# Surrogate-model predictions for materials that may not exist

When amorphous Si59Mg33Ta8 oxynitride with 31% N is calculated with ML-r²SCAN (remark: a learned potential made the glass), the estimated band gap (tail states included) is 3.1 eV.